# ML estimates for possibly hypothetical materials

Cr₂AlC (0001)/RuS₂ (100) Schottky contact
functional: ML-r²SCAN+rVV10 with HSE06 band edges
remark: this method failed a lab check
n-type Schottky barrier: 0.11 eV

Ca4Ta2O9 [P63/m]
functional: ML-r²SCAN
remark: without LO-TO splitting
highest optical phonon frequency at Γ: 840 cm^-1

Co₂MnSn (100) on AgGaTe₂ (110)
functional: ML-r²SCAN+rVV10
remark: this method failed a lab check
ideal work of separation (W_sep): 2.19 J m-2

LaGeH [Pnma, #62]
functional: ML-r²SCAN
G-modulus: 47.3 GPa